Estimated by a model fitted to DFT

* 4H-SiC, Ti(C) diffusing via V(C) carrying total charge -4: ML-r2SCAN rate-limiting migration barrier 4.11 eV